Surrogate-model predictions

I4/mmm NbGa3(001)/P4/nmm TaMoN(001) stack; ML-estimated r²SCAN+rVV10; W_sep: 1.97 J m⁻²
P31c Si3N4(10-10) on F-43m GaP(110); ML-estimated r²SCAN+rVV10; W_sep: 1.9 J m⁻²